Predictions of a model fitted to DFT for materials that may not exist (not simulated directly):

[ML-r2SCAN+rVV10] amorphous La50Al25Hf25 oxide (remark: a learned potential made the glass): formation energy = -3.6 eV atom⁻¹
[an ML model of a dielectric-dependent hybrid + spin-orbit coupling] LaScO3/SrHfO3 heterostructure (substrate: AgNbO3(001)) (remark: this method failed a lab check): valence band offset (LaScO3 relative to SrHfO3) = 0.5 eV
[ML-r²SCAN] amorphous SiO2/HfO2 with an oxide layer of 75% Zr and 25% P (remark: a learned potential made the glass; this method failed a lab check; the HfO2 is largely crystalline): ΔVth = -0.18 V
[ML-r²SCAN] HfNi in P4/mmm, neutral Hf vacancy, Hf-rich: E_form = 2.2 eV
[ML-r2SCAN+rVV10] Bi(0001) on B-ended TiB2(0001) (aluminium diboride structure) (remark: this method failed a lab check): work of separation = 1.5 J/m²
[ML-r2SCAN+rVV10] (210)-oriented Ba2Al2Se5 surface in Pbca: E_surf = 0.5 J/m²
[ML-r²SCAN] Tl3Au on amorphous SiO2 (remark: a learned potential made the glass): W_sep (unrelaxed) = 0.1 J/m²
[ML-HSE06] Zr3Tl2Hg6Te4O3 in Pm: estimated band-gap energy = 0.1 eV